Estimated by a model fitted to DFT

{"formula": "rutile SnO2", "case": "Zr occupying one Sn site next to one C atom in an interstitial position", "xc": "ML-predicted HSE06", "pair binding energy (Zr_Sn(0) + C_i(+2) → Zr_Sn–C_i(+2)) [eV]": 0.51}
{"formula": "α-Al2O3", "case": "Mn on Al's site next to a vacancy of O", "xc": "ML-predicted HSE06", "binding energy (positive if they attract) (Mn_Al(-2) + v_O(-1) → Mn_Al–v_O(-3)) [eV]": 1.21}
{"formula": "bulk 2H-MoS2", "case": "As on Mo's site next to In on Mo's site", "xc": "estimated HSE06", "binding energy of the -1 complex [eV]": 0.57}
{"formula": "cubic BN", "case": "Na interstitial directly beside a single Mg atom replacing B", "xc": "ML-estimated HSE06", "equilibrium binding energy at the conduction band's bottom [eV]": 1.19}
{"formula": "monoclinic ZrO2", "sg": "P21/c", "case": "Na atom at an interstitial site beside a V_Zr vacancy", "xc": "estimated HSE06", "complex binding energy with E_F at the host's own trapped hole's level [eV]": 1.68}
{"formula": "TiO2", "sg": "P42/mnm", "case": "vanadium migration by the interstitial mechanism, rutile, charge +2", "xc": "estimated DFT (r2SCAN)", "migration barrier [eV]": 1.44}
{"formula": "β-SiC", "case": "nearest-neighbor pair of an extra, interstitial nickel atom and bismuth in place of one carbon atom", "xc": "estimated HSE06", "binding energy in the neutral charge state [eV]": 0.42}
{"formula": "HfZrO4", "sg": "Pc", "case": "nearest-neighbor pair of a W_Hf substitution and P replacing an O atom, an ordered alloy", "xc": "ML-estimated HSE06", "remark": "shallow levels aren't counted", "ε(+3/+1) referenced to the valence band edge [eV]": 2.1}
{"formula": "zinc-blende GaP", "case": "Ca_Ga-V_P complex", "xc": "ML-predicted HSE06", "remark": "shallow levels aren't counted", "depth of the -1/-2 level below the CBM [eV]": 0.67}
{"formula": "zinc-blende GaSb", "case": "Ag-on-Ga substitution with Ti at a site normally held by Ga as its nearest neighbour", "xc": "estimated HSE06", "remark": "shallow levels aren't counted", "0/-1 level relative to the VBM [eV]": 0.09}
{"formula": "hafnon, HfSiO4", "case": "single Al atom replacing Hf immediately neighbouring substitutional Br on the O site", "xc": "ML-estimated HSE06", "remark": "shallow levels aren't counted", "CBM-referenced depth of ε(+2/+1) [eV]": 6.84}
{"formula": "bixbyite In2O3", "case": "vacant oxygen site beside lithium on the indium site", "xc": "ML-HSE06", "binding energy (attraction positive) for Li_In(0) + v_O(+2) → Li_In–v_O(+2) [eV]": 1.07}
{"formula": "α-quartz SiO2", "case": "nearest-neighbour configuration of an extra N atom between lattice sites and substitutional Na on the Si site", "xc": "estimated HSE06", "reaction energy gain for Na_Si(-2) + N_i(0) → Na_Si–N_i(-2) [eV]": 2.97}
{"formula": "rhombohedral LaAlO3", "case": "complex of F on the O site and a C interstitial", "xc": "ML-predicted HSE06", "energy gain upon F_O(+1) + C_i(+4) → F_O–C_i(+5) [eV]": -0.59}
{"formula": "crystalline InGaZnO4, with Ga and Zn ordered in rows", "case": "single Re atom replacing Ga directly beside Ta on the In sublattice", "xc": "ML-predicted HSE06", "remark": "shallow levels aren't counted", "+4/+3 level, VBM-referenced [eV]": 1.79}
{"formula": "diamond cubic Si", "sg": "No. 227", "case": "vanadium in an interstitial position adjacent to O in an interstitial position", "xc": "surrogate DFT-HSE06", "E_bind for n-type limit, EF = Ec (energy released on pairing) [eV]": 0.66}